Estimated by a model fitted to DFT

estimated r2SCAN+rVV10 run on La(001)–FeSi-type RhSi(001) interface (remark: this method has passed no lab check, and failed one on pairs that react) finished: work of separation W_sep = 2.93 J/m^2
estimated r2SCAN+rVV10 run on tetragonal Nb3B2(110)/face-centered cubic Pd(110) interface finished: work of separation W_sep = 4.77 J/m^2
estimated r2SCAN+rVV10 run on hexagonal Ti2AlC(0001)/MAX-phase V2GaC(0001) interface finished: work of separation W_sep = 5.4 J/m^2
estimated r2SCAN+rVV10 run on TiSi2(111) [Fddd]/cubic HfN(100) interface finished: work of separation W_sep = 2.04 J/m^2
estimated r2SCAN+rVV10 run on body-centered cubic Mo(110)/tetragonal Hf3Ge(110) interface finished: work of separation W_sep = 4.77 J/m^2
estimated r2SCAN+rVV10 run on hexagonal CuS(0001)/CaF2-type NiSi2(111) interface finished: work of separation W_sep = 2.01 J/m^2
estimated r2SCAN+rVV10 run on orthorhombic Nb3B4(001)/orthorhombic BaPd(010) interface finished: work of separation W_sep = 2.01 J/m^2
estimated r2SCAN+rVV10 run on B2 TbZn(110)/cubic Mo3Ge(100) interface finished: work of separation W_sep = 3.37 J/m^2